{"compound": "tetragonal Sr11Al5In3", "space_group": "P4_2/n, tetragonal", "method": "ML-r2SCAN", "rigidity modulus [GPa]": 14.3}
{"compound": "rhombohedral SrBiAs", "space_group": "R3m, rhombohedral", "method": "ML-r2SCAN+rVV10", "estimated energy band gap [eV]": 0.00}
{"compound": "Tl(0001) on ZnGa2O4(001) (spinel structure)", "method": "ML-r2SCAN+rVV10 with HSE06 band edges", "electron barrier height [eV]": 0.70}
{"compound": "Cu3Si", "space_group": "Pm-3m", "method": "ML-r2SCAN", "rigidity modulus [GPa]": 62}
{"compound": "monoclinic SrPt(SO4)2", "space_group": "C2/m, monoclinic", "system": "(20-1) face, from the bulk band edges", "method": "ML-r2SCAN", "valence band maximum below the vacuum level [eV]": 6.79}
{"compound": "rhombohedral Hf2Ta4W6Si", "space_group": "R-3m, rhombohedral", "method": "ML-r2SCAN", "compression modulus [GPa]": 231}
{"compound": "1L-TiS3/AuAl2(111) interface", "method": "ML-r2SCAN+rVV10 with HSE06 band edges", "remark": "this method failed a lab check", "electron barrier height [eV]": 0.13}
{"compound": "orthorhombic Ta4Cu5", "space_group": "Immm, orthorhombic", "method": "ML-r2SCAN", "estimated energy band gap [eV]": 0.00}